Calculated results with some random noise added

Ti migration by the interstitial mechanism in Y2O3 in Ia-3 (bixbyite, charge +2, unpaired electrons: 2) was studied in approximate HSE06, where its 3D migration energy barrier E_m equals 2.57 eV.
Pt diffusing interstitially in lanthanum aluminum oxide LaAlO₃ in R3̄c (rhombohedral, q = 0) was studied in approximate r2SCAN, where its 3D migration energy barrier E_m equals 1.25 eV.
The Zn–vacancy pair moving on the Ag sublattice in Ag in Fm3̄m (fcc) was studied in approximate r2SCAN, where its 3D migration energy barrier E_m equals 0.19 eV.
Within approximate HSE06, La diffusing interstitially in YOF in R3̄m (rhombohedral, q = +3) (remark: In r2SCAN the search met a form with two or more host atoms on other elements' sites, 3.7 eV under the path's top) is found to have an energy barrier for migration within the (0 0 1) plane of 4.04 eV.
W diffusing interstitially in strontium titanium oxide SrTiO₃ in I4/mcm (tetragonal, q = +6) was studied in approximate r2SCAN (remark: In r2SCAN a form with the displaced host atom further from the guest, or the host further rearranged, lies up to 0.1 eV below the lowest compact form), where its 3D migration energy barrier E_m equals 3.61 eV.
Within approximate r2SCAN, Al diffusing interstitially in lithium tantalum oxide LiTaO₃ in R3c (rhombohedral, q = +3) is found to have an energy barrier for migration within the (0 0 1) plane of 2.7 eV.
Si migration by the interstitial mechanism in BAs in F-43m (zinc-blende, charge +2) was studied in approximate r2SCAN (remark: In r2SCAN a form with the displaced host atom further from the guest, or the host further rearranged, lies up to 0.8 eV below the lowest compact form), where its 3D migration energy barrier E_m equals 2.11 eV.
Within approximate r2SCAN, N migration by the vacancy mechanism in SiC in F-43m (3C, on Si's site, paired with a vacancy of Si, charge +1, unpaired electrons: 2) (remark: In r2SCAN a form with the empty site further from the guest, or the host further rearranged, lies up to 0.4 eV below the lowest compact form; In r2SCAN the search met a form with two or more host atoms on other elements' sites, 6.0 eV under the path's top; The r2SCAN search in 128 sites also met a path whose top is at only about 4.5 eV) is found to have a 3D migration energy barrier E_m of 5.62 eV.
Within approximate r2SCAN, Mg diffusing interstitially in SiO₂ in P3₂21 (α-quartz, q = +2) is found to have a ΔE_m ([0 0 1] direction) of 0.19 eV.
S diffusing interstitially in Ge in Fd3̄m (diamond-cubic, q = 0) was studied in approximate r2SCAN, where its 3D migration energy barrier E_m equals 1.86 eV.
Mg diffusing interstitially in aluminum oxide Al₂O₃ in C2/m (θ-phase, q = +2) was studied in approximate HSE06, where its ΔE_m ([0 1 0] direction) equals 0.6 eV.
Within approximate r2SCAN, C migration by the interstitial mechanism in Ru in P63/mmc (hcp) is found to have a ΔE_m ([0 0 1] direction) of 1.52 eV.